Output of a DFT surrogate for real and hypothetical materials (not first-principles results).

When a Cu contact on InGaAs2(110) is calculated with ML-DFT-r2SCAN, the specific interfacial energy is 1.01 J/m².